# Output of a DFT surrogate for real and hypothetical materials (not calculations)

According to ML-r²SCAN+rVV10, Ti3Te5I3 (Pnma) has a vibrational free energy (200 K) of -11.9 meV/atom.